# A fitted model's guesses for possibly hypothetical materials

film of Ta2C(01-11) [P-3m1] on GeAsSe(001) [Pnna]; ML-r²SCAN+rVV10 with HSE06 band edges (remark: this method failed a lab check); Schottky barrier height for electrons: 1.2 eV
film of Mg(10-10) [P63/mmc] on PbS(100) [Fm-3m]; ML-r²SCAN+rVV10 with HSE06 band edges (remark: this method failed a lab check); Schottky barrier height for electrons: -0.3 eV
film of TaSb2(10-1) [C2/m] on Ba2Bi2O5(100) [P21/c]; ML-r²SCAN+rVV10 with HSE06 band edges (remark: this method failed a lab check); Schottky barrier height for electrons: 0.6 eV
Pm-3m Sc3InN(110) on I-42d AgGaSe2(101); ML-r²SCAN+rVV10 with HSE06 band edges (remark: this method failed a lab check); Schottky barrier height for electrons: 0.2 eV
film of Pt(100) [Fm-3m] on Sr2TiO4(001) [I4/mmm]; ML-r²SCAN+rVV10 with HSE06 band edges (remark: this method failed a lab check); Schottky barrier height for electrons: 0.7 eV
film of C(0001) [P63/mmc] on TiNiSn(110) [F-43m]; ML-r²SCAN+rVV10 with HSE06 band edges (remark: this method failed a lab check); Schottky barrier height for electrons: 0.1 eV
Pm-3n V3Ge(111) on R-3c Ga2O3(01-12), fit 2; ML-r²SCAN+rVV10 with HSE06 band edges (remark: this method failed a lab check); Schottky barrier height for electrons: 0.7 eV
film of InTe(100) [Fm-3m] on InOF(100) [Fddd]; ML-r²SCAN+rVV10 with HSE06 band edges (remark: this method failed a lab check); Schottky barrier height for electrons: -0.3 eV